{"compound": "GaAs/GaAsP (P fraction 0.1875) heterojunction grown on In0.25Al0.75As(001)", "method": "ML-HSE06 with spin–orbit coupling", "remark": "this method failed a lab check", "VBO (GaAs − GaAs0.8125P0.1875) [eV]": 0.03}